These calculated values have been blurred a little, so none is exact.

For the complex formed by interstitial F and Al substituting for Zn in InGaZnO$_4$ (indium gallium zinc oxide) (P2/m, an ordered alloy) (remark: the host may rearrange around Al_Zn–F_i(+1)), the transition level above valence band (+1/0) expected from approximate r²SCAN is about -0.46 eV.
Entry for the complex formed by the O vacancy and C substituting for Al in α-aluminium oxide (remark: C_Al–v_O(-1) can rearrange into a lower defect; C_Al–v_O can rearrange into a lower defect): approximate PBE0 transition level above valence band (+1/-1) = 5.1 eV.
If you need the transition level above valence band (-2/-3) for the complex formed by the Al vacancy and N substituting for O in θ-aluminium oxide (C2/m) (remark: N_O–v_Al(-3) may not be converged; N_O–v_Al can rearrange into a lower defect), approximate PBE0 gives about 3.05 eV.
Within the approximate r²SCAN approximation, the transition level above valence band (-1/-2) for an oxygen–germanium divacancy in rutile germanium oxide (remark: v_Ge–v_O can rearrange into a lower defect) takes the value 0.98 eV.
If approximate PBE0 is used for the complex formed by Ti substituting for Hf and F substituting for O in o-hafnium dioxide (Pca2$_1$), the resulting transition level above valence band (+2/+1) is 1.00 eV.
For reference, the approximate HSE transition level above valence band (+7/+6) for the complex formed by the Ga self-interstitial and C substituting for O in monoclinic gallia (remark: C_O–Ga_i(+7) may not be converged; C_O–Ga_i(+6) may not be converged) is about 1.78 eV.
With approximate HSE, the transition level above valence band (+2/0) for the complex formed by interstitial H and interstitial H in GaP (gallium(III) phosphide) (remark: at or just beyond a band edge in HSE06) is -0.28 eV.
